{"formula": "Zr3Fe3Ge2Si", "sg": "Pmc2_1", "xc": "ML-r2SCAN", "estimated electronic band gap [eV]": 0.00}
{"formula": "orthorhombic dicalcium germanide", "case": "Ge/Ca site exchange, charge: 0", "xc": "ML-r2SCAN", "antisite pair formation energy (nearby sites) [eV]": 4.61}